Learned estimates of DFT results for materials that may not exist.

With ML-r2SCAN meta-GGA, we obtain for a cubic RbSbO<sub>2</sub>(111) slab [Fd-3m, no. 227] an ionization energy of 3.63 eV.
With ML-r2SCAN meta-GGA, we obtain for an orthorhombic ScAlO<sub>3</sub>(011) slab [Cmcm, no. 63] (from the bulk band edges) an ionization energy of 7.72 eV.
With ML-DD-r2SCANH with spin-orbit coupling, we obtain for triclinic GdNbO<sub>4</sub> [P-1, no. 2] a predicted bandgap energy of 5.91 eV.
Calculations on cubic MgSe(100) with a trigonal Ge<sub>2</sub>Sb<sub>2</sub>Te<sub>5</sub>(0001) overlayer with ML-r2SCAN+rVV10 with HSE06 band edges yield a VBM of the film relative to the substrate of 0.69 eV.
Calculations on cubic Cu<sub>3</sub>Au(111) on a 6H SiC(10-10) substrate with ML-r2SCAN+rVV10 with HSE06 band edges (remark: this method failed a lab check) yield an n-type Schottky barrier of 1.72 eV.
With ML-r2SCAN+rVV10, we obtain for amorphous Sb<sub>58</sub>Se<sub>17</sub>S<sub>15</sub>Ge<sub>10</sub> (remark: a learned potential made the glass) an E<sub>form</sub> of -0.02 eV per atom.
With ML-r2SCAN+rVV10, we obtain for ZnPtBr6 [C2/m] an average electron effective mass of 1.25 m₀.
Calculations on orthorhombic CdZrO<sub>3</sub> [Pnma, no. 62] with ML-r2SCAN meta-GGA yield an average linear thermal expansion coefficient at room temperature of 7.5 ppm/K.
With ML-HSE06 hybrid DFT, we obtain for a tetragonal LiIn<sub>2</sub>AsTe<sub>2</sub>(101) slab [P-4m2, no. 115] (from the bulk band edges) an ionization energy of 5.56 eV.
With ML-r2SCAN+rVV10 with HSE06 band edges, we obtain for monolayer GaSe on Ag(110) (remark: this method failed a lab check) an n-type Schottky barrier of 0.53 eV.
With ML-r2SCAN+rVV10, we obtain for the (100) surface of La2Te3 [Fddd] an ionization energy of 5.17 eV.
With ML-r2SCAN+rVV10, we obtain for Ru(0001) on Al-ended Ti3AlC2(0001) (312 MAX structure) (remark: this method failed a lab check) a work of separation of 4.61 J/m².
With an ML model of a dielectric-dependent hybrid + spin-orbit coupling, we obtain for β-Al0.25In0.25Ga1.5O3/β-Al1.5Ga0.5O3 on β-Ga2O3(010) (remark: this method failed a lab check) a CBM of the second layer relative to the first layer of 1.47 eV.
Calculations on bilayer Ca(OH)<sub>2</sub>(H<sub>2</sub>O) with ML-r2SCAN+rVV10 (remark: this method failed a lab check) yield a work of separation of 0.580 J/m².
With ML-HSE06 with spin-orbit coupling where it matters, over all directions, we obtain for cubic Li<sub>2</sub>NbSbO<sub>6</sub> [Fm-3m, no. 225] (carriers: electrons) an average electron effective mass of 0.64 m₀.
With ML-GGA-PBEsol, we obtain for Sr4Nb14O23 [Cmmm] an electron-phonon resistivity at 300 K of 81 uOhm cm.